ML-DFT (r2SCAN) gives Zr<sub>4</sub>In<sub>2</sub>PIrPdAu<sub>3</sub> [Cmcm] a bulk modulus B<sub>0</sub> of 145 GPa.

ML-r²SCAN and r²SCAN+rVV10 predicts that LaYGa<sub>2</sub>S<sub>4</sub> [P2/m] has an ε(0) of 33.3.

ML-DFT (r2SCAN) gives the (0001) surface of CuCrIrO6 [P-31c] a surface energy σ of 0.62 J/m^2.

ML-DFT (r2SCAN) predicts that LiSb<sub>3</sub>O<sub>4</sub>Br<sub>2</sub> [Amm2] has an electron band mass of 0.50 m0.

ML-r²SCAN with HSE06 band edges predicts that Se on the Ra site in Li<sub>2</sub>RaSe<sub>2</sub> [I4/mmm] (in the growth regime where the defect forms most readily) (remark: further charges may be stable) has a formation energy with the Fermi level at midgap of 1.70 eV.

ML-r²SCAN+rVV10 with HSE06 band edges gives a SiC(110) [F-43m]/LaYO<sub>3</sub>(110) [Pnma] heterostructure a hole barrier from SiC into LaYO<sub>3</sub> of 1.76 eV.

ML-DFT (r2SCAN) gives the Nb<sub>3</sub>N(321) surface [Pm-3n] a surface energy σ of 2.49 J/m^2.

ML-r²SCAN+rVV10 with HSE06 band edges gives Tl on the Fr site in TlFrSe [Pnma] (in the growth regime where the defect forms most readily) (remark: further charges may be stable) a formation energy with the Fermi level at midgap of 0.11 eV.

ML-r²SCAN+rVV10 with HSE06 band edges predicts that a MgB<sub>2</sub>(0001) [P6/mmm]/Sb<sub>2</sub>Se<sub>3</sub>(101) [Pnma] stack, coincidence cell 2 (remark: this method failed a lab check) has an n-type Schottky barrier of 0.62 eV.

ML-r²SCANh gives LiSr<sub>2</sub>CuAs<sub>2</sub> [P-6m2] an enthalpy of formation of -1.12 eV/atom.

ML-DFT (r2SCAN) gives a-Ge<sub>26</sub>Si<sub>16</sub>S<sub>58</sub> (at.%) (remark: a learned potential made the glass) a zero-frequency dielectric constant of 8.2.

an ML model of a dielectric-dependent hybrid+SOC gives the β-Al<sub>1.25</sub>Ga<sub>0.75</sub>O<sub>3</sub>/β-Al<sub>1.5</sub>Ga<sub>0.5</sub>O<sub>3</sub> heterojunction, coherently strained to (−201)-oriented β-Al<sub>1.5</sub>Ga<sub>0.5</sub>O<sub>3</sub> (remark: this method failed a lab check) a hole barrier from β-Al<sub>1.25</sub>Ga<sub>0.75</sub>O<sub>3</sub> into β-Al<sub>1.5</sub>Ga<sub>0.5</sub>O<sub>3</sub> of 0.09 eV.